{"compound": "CaMg3SiN4", "space_group": "#88", "system": "carbon substituting for nitrogen (CN)", "method": "ML-r2SCAN with HSE06 band edges", "remark": "further charges may be stable", "transition level above valence band (0/-1) [eV]": 1.69}
{"compound": "Ba4SnO6", "space_group": "#167", "method": "ML-GW (G₀W₀@r2SCAN)", "estimated band gap [eV]": 4.83}
{"compound": "Rb2Li4HfAg2F16", "space_group": "#15", "method": "ML-DFT-HSE06", "estimated band gap [eV]": 2.68}
{"compound": "non-crystalline 39Al2O3–23.6Y2O3–37.4HfO2 (mol%)", "method": "ML-r2SCAN+rVV10", "remark": "a learned potential made the glass", "density [g/cm³]": 5.50}
{"compound": "non-crystalline In39Sb18Se43", "method": "ML-r2SCAN+rVV10", "remark": "a learned potential made the glass", "formation energy [eV/atom]": -0.36}
{"compound": "Bi2S3 homobilayer", "method": "ML-r2SCAN+rVV10", "remark": "this method failed a lab check", "work of separation [J/m²]": 0.271}
{"compound": "Mg23ZnSb4P4N8", "space_group": "#25", "method": "ML-DFT-HSE06", "estimated band gap [eV]": 1.48}
{"compound": "Rb3Y2ScS6", "space_group": "#12", "method": "ML-DFT-r2SCAN", "estimated band gap [eV]": 2.53}